Machine-learning estimates, not calculations

compound, theory, remark, interfacial work of separation [J/m2]
hexagonal Ti2GaC (0001) deposited on tetragonal NbTe4 (111), estimated r2SCAN+rVV10, -, 3.05
scheelite-type CaZnF4 (001) deposited on c-BN (100), estimated r2SCAN+rVV10, -, 2.72
cubic LaPd3 (100) deposited on L21 Co2FeAl (100), estimated r2SCAN+rVV10, -, 4.49
Fm-3m K2O(110) on P42/mnm SnO2(110), estimated r2SCAN+rVV10, -, 1.7
L21 Co2FeAl (100) deposited on marcasite-type NiSb2 (010), estimated r2SCAN+rVV10, -, 2.82
hexagonal MoC (10-10) deposited on triclinic Nb2Se9 (001), estimated r2SCAN+rVV10, this method failed a lab check: work of separation, 0.99
tetragonal Ta2Si (112) deposited on rhombohedral Sb (01-15), estimated r2SCAN+rVV10, -, 2.67
fluorite-type NiSi2 (111) deposited on hexagonal Zn (0001), estimated r2SCAN+rVV10, -, 1.5
P63/mcm Hf5Ge3(10-10) on P-4m2 AlInP2(100) [zincblende (110)], estimated r2SCAN+rVV10, this method failed a lab check: work of separation, 2.54
hexagonal WN (10-10) deposited on tetragonal NbAs (103), estimated r2SCAN+rVV10, -, 1
cubic Co2MnSi (111) deposited on trigonal Ge2As2Te5 (0001), estimated r2SCAN+rVV10, this method failed a lab check: work of separation, 2.35
Fm-3m Pd(100) on F-43m InAs(100), estimated r2SCAN+rVV10, this method failed a lab check: work of separation, 3.29
cubic ScPt3 (110) deposited on cubic La2O3 (110), estimated r2SCAN+rVV10, this method failed a lab check: work of separation, 2.01
P6/mmm HfB2(10-11) on Fm-3m Ir(110), estimated r2SCAN+rVV10, -, 5.06
cubic Co2MnGa (100) deposited on tetragonal SrS2 (112), estimated r2SCAN+rVV10, this method failed a lab check: work of separation, 2.09
tetragonal Pr2O2Te (103) deposited on cubic RbF (100), estimated r2SCAN+rVV10, -, 0.47
CrB-type NiB (010) deposited on hexagonal Ta2AlC (0001), estimated r2SCAN+rVV10, -, 4.9
bcc Cr (110) deposited on cubic ZrB12 (110), estimated r2SCAN+rVV10, -, 5.25
tetragonal CoSn2 (110) deposited on hexagonal Ho (10-10), estimated r2SCAN+rVV10, -, 3.05
oP10-CrB4 (101) deposited on cubic YZn (100), estimated r2SCAN+rVV10, -, 3.08
α-V3S (110) deposited on cubic Rb2TeCl6 (100), estimated r2SCAN+rVV10, this method failed a lab check: work of separation, 0.45
CsCl-type PrHg (100) deposited on tetragonal TiAl3 (101), estimated r2SCAN+rVV10, -, 2.77
TiSi2 (001) (Cmcm) deposited on cubic BaMoO3 (110), estimated r2SCAN+rVV10, -, 1.6
Pm-3m ZrRh3(100) on P63/mmc AuSn(0001), estimated r2SCAN+rVV10, -, 3.29